Surrogate-model predictions

The Sn_Hf substitutional defect with Y at a site normally held by Hf as its nearest neighbour in polar orthorhombic HfO2 was studied in ML-estimated HSE06 (remark: shallow levels aren't counted), where its energy of the -1/-3 transition below the conduction band bottom equals 1.28 eV.
The vanadium interstitial paired with the nickel interstitial in 3C-silicon carbide was studied in ML-estimated hybrid DFT (HSE06) (remark: shallow levels aren't counted), where its (+1/0) charge transition level below the CBM equals 0.36 eV.
The nearest-neighbour pair of P at a site normally held by S and one O atom in an interstitial position in 2H-MoS2 (P63/mmc) was studied in ML-HSE06 (remark: shallow levels aren't counted), where its transition level below conduction band (0/-1) equals 1.25 eV.